Estimates, from a fitted model

Columns: ML-estimated Debye temperature [K]; ML-estimated heat of formation [eV/at.]; ML-estimated room-temperature thermal conductivity [W/(m K)]; ML-estimated bulk modulus K [gigapascals]; ML-estimated volume per atom V₀ [Å³]
Ba3Ca6MgTe2As8, 246, -1.29, 0.88, 44.1, 29
TaCu2AsO6, 306, -1.72, 1.97, 58, 13.1
BiPdO, 209, -0.76, 14.6, 118, 16.8
SiMoRu, 489, -0.50, 12.8, 250, 13.7
SrSi2Os2, 307, -0.50, 16.7, 121, 18.0
Cu4Ho2.85Y0.15Si4, 409, -0.64, 23.5, 111, 16.6
NiAs3, 328, -0.19, 16.2, 109, 17.6
LaNiBr2, 179, -1.50, 1.59, 34.7, 26